Surrogate-model predictions for materials that may not exist (not first-principles results)

Q: What does ML-r²SCAN with HSE06 band edges give for a C-for-N substitution in Sr2CrN3 (P-1) (in the growth environment that most promotes this defect) (remark: further charges may be stable)?
A: The formation energy with the Fermi level at midgap is 0.84 eV.